crystal & space group & case & functional & remark & result \\
\hline
LaSmHf2O7 & #74 & - & ML-DFT (r2SCAN) & - & hole mass 1.58 m_e \\
CaAl2O6 & #12 & - & ML-r2SCAN+U & - & mean electron effective mass 1.96 m_e \\
Mg2GeO4 & Fd-3m & (111) surface & ML-r2SCAN+U+rVV10 & - & ionization energy 5.32 eV \\
Ti2TaNi2 & #127 & (210) face & ML-DFT (r2SCAN) & - & work function 4.15 eV \\
YRh2(110) (Fd-3m)/ZnO(10-10) (P63mc) Schottky contact & - & - & ML-r2SCAN+rVV10 with HSE06 band edges & this method failed a lab check & electron barrier -0.06 eV \\
Ca4P2O(001) (I4/mmm) covered by ScAlN2(100) (Pmc21) [wurtzite (11-20)] & - & - & ML-r2SCAN+rVV10 & this method failed a lab check & work of separation 1.24 J/m² \\
AgC5B3O4N2·B2O & #1 & - & ML-r2SCAN+rVV10 & - & estimated band gap 1.24 eV \\
Ca4SrO5 & Pmm2 & - & ML-HSE06 with spin-orbit coupling where it matters, over all directions & - & mean electron effective mass 0.60 m_e \\
FeSn/Ge(110) stack & - & - & ML-r2SCAN with HSE06 band edges & this method failed a lab check & electron barrier 0.54 eV \\
Pt(111) coating on YTaO4(−111) (M′-fergusonite structure) & - & - & ML-r2SCAN+rVV10 & this method failed a lab check & work of separation 1.06 J/m² \\
β-(Al0.625Ga0.375)2O3/β-(Al0.375Ga0.625)2O3 on β-Al0.5In0.5GaO3(−201) & - & - & an ML model of a dielectric-dependent hybrid+SOC & this method failed a lab check & hole barrier from the first layer into the second -0.16 eV \\
In0.25Al0.5Ga0.25N/InAlN (In content 31.25%) on AlN(0001) & - & - & ML-HSE06+SOC & this method failed a lab check & electron barrier from the first layer into the second -0.06 eV \\
Fr3NaMnCl6 & R-3c & - & ML-r2SCAN+U+rVV10 & - & estimated band gap 4.43 eV \\
amorphous Sn76Si12In12 oxide & - & - & ML-r2SCAN+rVV10 & a learned potential made the glass & Young's modulus 116 GPa \\
C15H18N2O4Se & #2 & - & ML-hybrid DFT (HSE06) & - & estimated band gap 3.75 eV \\
Fr2CsLaNp2Se2O13 & #2 & - & ML-DFT (r2SCAN) & - & hole mass 21.6 m_e \\